Within ML-r2SCAN+rVV10, TaAs(001) deposited on AlWO₄(201̄) (remark: this method failed a lab check) is found to have a work of separation (WoS) of 2.72 J/m2.
V₂MnLi₆O₆ (P3̄m1) was studied in ML-DFT-r2SCAN, where its mh* equals 8.6 m0.
Oxygen-site chlorine (ClO) in WBi₆O₁₂ (R3̄) was studied in ML-DFT-HSE06 (remark: further charges may be stable), where its donor level (0/+1) above Ev equals 2.91 eV.
Within ML-r2SCAN+rVV10, Al–Sr–Si–O–N glass (32.1 at.% Al, 7.8 at.% Sr, 3.5 at.% Si, 44.2 at.% O and 12.5 at.% N) (remark: a learned potential made the glass) is found to have an energy of formation ΔEf of -2.78 eV atom⁻¹.
Within ML-r2SCAN+rVV10, Mg₂Si(111) deposited on hexagonal CdS(101̄0) (remark: this method failed a lab check) is found to have a work of separation (WoS) of 0.82 J/m2.
Within ML-DFT-r2SCAN, B₃VN (C2/m) is found to have an electron-phonon resistivity at 300 K of 33.6 micro-ohm cm.
Within ML-r2SCAN+rVV10, amorphous B74Y26 oxide (remark: a learned potential made the glass) is found to have a Young's modulus of elasticity of 71 GPa.
Within ML-r2SCAN+rVV10, Y–La–Hf–Si–O glass (13.5 at.% Y, 12 at.% La, 7.1 at.% Hf, 4.9 at.% Si and 62.4 at.% O) (remark: a learned potential made the glass) is found to have a Young's modulus of elasticity of 100 GPa.
Within ML-DFT-r2SCAN, a (021)-oriented bismuth antimonate surface (Cmcm) is found to have an ionization energy of 6.39 eV.
AlSb/Si0.3125Ge0.6875 on Ge(110) was studied in ML-HSE06 + spin-orbit coupling (remark: this method failed a lab check), where its valence band step from Si₀.₃₁₂₅Ge₀.₆₈₇₅ to AlSb equals 0.32 eV.
AlAs(110) with a LaCu₂ overlayer was studied in ML-DFT-r2SCAN, where its specific interface energy γi equals -0.67 J/m2.
The (131) surface of YNiZn3 (Cmmm) was studied in ML-RPBE, where its RPBE ΔE_ads(*H) equals -0.44 eV.
Hf4CuSnPd2 (P-6m2) was studied in ML-DFT-r2SCAN, where its enthalpy of formation equals -0.42 eV atom⁻¹.
Within ML-RPBE, the (01-18) surface of TmCo12B6 (R-3m) is found to have a RPBE ΔE_ads(*O) of -1.24 eV.
monolayer Sb2Te3 on Zn(10-10) was studied in ML-r2SCAN+rVV10 with HSE06 band edges (remark: this method failed a lab check), where its Schottky barrier Φn equals -0.15 eV.
Within ML-r2SCAN+rVV10 with HSE06 band edges, the Ag(111)/monoclinic BiVO₄(110) contact (remark: this method failed a lab check) is found to have a Schottky barrier Φn of 0.59 eV.
Within ML-DFT-HSE06, the (110) surface of Cs3NiF7 (P4/mbm) (from the bulk band edges) is found to have an ionization energy of 7.32 eV.
RuMoMg₄Se₂O₁₄ (P1̄) was studied in ML-DFT-r2SCAN, where its enthalpy of formation equals -1.84 eV atom⁻¹.
a (100)-oriented HfCaTeO₆ surface (Pna2₁) (from the bulk band edges) was studied in ML-DFT-r2SCAN, where its ionization energy equals 7.46 eV.
a (010)-oriented Rh₆FeAl₁₅Mg₃ surface (Pm) was studied in ML-DFT-r2SCAN, where its vacuum work function equals 4.24 eV.
amorphous Ge38In13S27Zr22 was studied in ML-r2SCAN+rVV10 (remark: a learned potential made the glass), where its volumetric mass density equals 5.21 g/cm3.
potassium aluminate (R3̄m) (calculated at 300 K) was studied in ML-DFT-r2SCAN, where its lattice contribution to thermal conductivity in the isotopically pure limit equals 17.6 W/m·K.
Mg₂GeSiAs₄ (I4̄) was studied in ML-r2SCAN+rVV10, where its predicted electronic band gap equals 1.42 eV.
Within ML-r2SCAN+rVV10, WTeO6 (Pm) is found to have an elastic shear modulus of 95 GPa.
Within ML-DFT-r2SCAN, Sc3Ti5In2SbO17 (R3m) is found to have an enthalpy of formation of -2.99 eV atom⁻¹.
Within ML-DFT-r2SCAN, a (010)-oriented ZnCs₂OF₂ surface (Immm) is found to have a specific surface energy of 0.14 J/m2.
Zn₃MgAu₂ (Fmmm) was studied in ML-DFT-r2SCAN, where its predicted electronic band gap equals 0.00 eV.
the Pt₃Sn(111)/KBr(110) interface was studied in ML-r2SCAN+rVV10 with HSE06 band edges, where its Schottky barrier Φn equals 2.93 eV.
Within ML-DFT-PBEsol, CdNi₃B₂ (P6₂22) is found to have an enthalpy of formation of -0.25 eV atom⁻¹.
Within ML-HSE06 + spin-orbit coupling, the interface of GaAs with GaP₀.₀₆₂₅As₀.₉₃₇₅, strained to AlSb (001) (remark: this method failed a lab check) is found to have a valence band step from GaAs₀.₉₃₇₅P₀.₀₆₂₅ to GaAs of 0.01 eV.
NiSnAl₂S₆ (R3̄) was studied in ML-r2SCAN+U+rVV10, where its elastic shear modulus equals 38.8 GPa.
In₅AuY₆ (Cmmm) was studied in ML-DFT-r2SCAN, where its electron-phonon resistivity at 300 K equals 53 micro-ohm cm.